These calculated values have been blurred a little, so none is exact.

The predicted migration barrier (in all three dimensions) for interstitial Ni (Ni_i) diffusion in zinc-blende CdTe (charge state +1, unpaired electrons: 1) (remark: The search reached its limit of time before it had tried every likely hop, so a lower path is likelier than usual), using approximate r²SCAN, is 0.45 eV.
The approximate r²SCAN migration barrier (in all three dimensions) for interstitial C (C_i) diffusion in zinc-blende BN (charge state +2) is 1.6 eV.
Note that the approximate r²SCAN migration barrier (in all three dimensions) for interstitial As (As_i) diffusion in zinc-blende CdTe (charge state -1) is 0.43 eV.
The table lists the approximate r²SCAN migration barrier (in all three dimensions) for V_B-mediated Ga_B diffusion in zinc-blende BN (charge state -3) as about 2.94 eV.
At the approximate r²SCAN level, the migration barrier (in all three dimensions) for V_Ge-mediated B_Ge diffusion in diamond-cubic Ge (charge state -2, unpaired electrons: 1) (remark: The search reached its limit of time before it had tried every likely hop, so a lower path is likelier than usual; At the lowest form or the saddle a carrier is only weakly bound, and spreads over much of the supercell) is 1.87 eV.
Entry for Mg migration by the vacancy mechanism in Ta (Im-3m, bcc, on Ta's site, paired with a vacancy of Ta): approximate r²SCAN migration barrier (in all three dimensions) = 1.33 eV.
This section concerns Ag migration by the interstitial mechanism in GaAs (F-43m, zinc-blende, charge +1), whose migration barrier (in all three dimensions) in approximate HSE is 0.13 eV.
Approximate HSE predicts the migration barrier (within the (1 0 0) plane) for interstitial N (N_i) diffusion in monoclinic ZrO2 (charge state +3) to be about 1.26 eV.
Using approximate HSE, we find that the migration barrier (in all three dimensions) for interstitial F (F_i) diffusion in anatase TiO2 (charge state -1) is 0.37 eV.
Within the approximate r²SCAN approximation, the migration barrier (in all three dimensions) for interstitial H (H_i) diffusion in bcc Nb takes the value 0.19 eV.
The approximate r²SCAN value of the migration barrier (in all three dimensions) for interstitial H (H_i) diffusion in rock-salt TiC is about 0.48 eV.
If approximate HSE is used for V_B-mediated Mg_B diffusion in zinc-blende BN (charge state -4) (remark: The guest and the vacancy have formal charges of one sign, so they may repel, and be kept together only by the definition), the resulting migration barrier (in all three dimensions) is about 2.92 eV.
